Machine-learning estimates for real and hypothetical materials:

Calculations on W<sub>2</sub>Pd<sub>5</sub>Ir<sub>2</sub> in P-1, No. 2 with ML-DFT-r2SCAN yield a predicted band gap of 0.0 eV.

With ML-r2SCAN+rVV10, we obtain for Zn<sub>8</sub>Cd<sub>15</sub>SnSe<sub>8</sub>O<sub>16</sub> in P1, No. 1 a predicted band gap of 0.1 eV.

With ML-r2SCAN+rVV10, we obtain for Ta<sub>5</sub>VSb<sub>5</sub> in C2/m, No. 12 a predicted band gap of 0.0 eV.

With ML-r2SCAN+rVV10, we obtain for BaCe<sub>2</sub>Si in R3m, No. 160 a predicted band gap of 0.0 eV.